Estimates, from a fitted model

Columns: ML-estimated fundamental band gap [eV]; ML-estimated volume modulus [GPa]
In4Zn2Sb2Se11 = 1.71 30
Si4Se2.5175O0.1325 = 1.35 28
CsEr0.05Al0.95Te3 = 1.41 14
K0.7Li0.3NiPO4 = 4.44 67
ZrO1.8S0.2 = 4.30 180
Cu1.92Ag0.08CdSnS4 = 1.38 65
NaTi2P3O12 = 3.28 74
Mn0.85Cd0.15Ga2Se4 (I-4) = 2.52 43
La3Rb10GeI21 = 3.22 11
In0.47Sc1.53HgSe4 = 1.05 63
Al0.77In0.23As0.8Sb0.2 = 1.70 67
CdP0.8Ga4SAs3.2 = 1.62 73
Bi2Se2.94S0.06 = 0.42 40
Cu1.702Ag0.148Ba0.66Cd0.44SnS4.1 = 1.59 56
Cs2TlBiBr1.14I4.86 = 1.79 13
ZnBaGeS4 (Ama2) = 3.53 37
GaSe2 (C2/m) = 1.90 28
SrTl3Ge3I2Br9 = 2.57 16
CuCd2O2Cl2 = 2.19 55
Mo3InRbO8 = 1.47 130
LaC3O9 = 6.80 56
Sn2SbS1.6Se0.4I3 = 1.55 20
MnTl2Te2GeS2 = 1.22 26
ZnTl2O2 = 1.99 35